At the ML-vdW-DF-cx level, La4Bi6TeSe4 (Fddd) shows a ρ_calc of 8.2 g/cm3.

At the ML-r²SCAN level, Li2N3S3 (P4_332) shows a mean acoustic wave velocity of 2.9 km/s.

According to ML-r2SCAN+rVV10, Ru6W2Se7S8O (P1) has a maximum phonon frequency of 562 cm⁻¹.

At the ML-r2SCAN shifted to the HSE06 gap level, Mg2(SeO3)F2 (Pnma) shows a direct absorption edge (α = 10 μm⁻¹) of 6.9 eV.

According to ML-r²SCAN, YRuZnGa2 (I-4m2) has an energy of cohesion of 4.0 eV atom⁻¹.

At the ML-r²SCAN level, Sr2CaTh3Cu6S12 (P-1) shows a ρ_calc of 5.4 g/cm3.

According to ML-r²SCAN, Ti8Mn10IrRu (Cmmm) has a C13 of 69 GPa.

According to ML-r²SCAN, Ta6Nb6SnAsPt2 (Pm) has an Im ε_inter at ħω = 2 eV of 29.